Machine-learning estimates for known or invented materials:

| Compound | Space group | Case | Functional | Result |
|---|---|---|---|---|
| Pmn21 Cu3PSe4(010)/F-43m ScPtSb(110) interface | - | - | ML-r2SCAN+rVV10 with HSE06 band edges | valence band offset of Cu3PSe4 with respect to ScPtSb -0.83 eV |
| CsPt2Cr2O7Cl | Pma2 | at 300 K | ML-r2SCAN+U | lattice contribution to thermal conductivity in the isotopically pure limit 8.5 W/(m K) |
| B4Ni3Si3Tc2Te4 | #25 | - | ML-DFT (r2SCAN) | estimated electronic band gap 0.00 eV |
| O10SbTaV2 | #62 | (001) surface plane | ML-DFT (r2SCAN) | surface formation energy 0.68 J/m2 |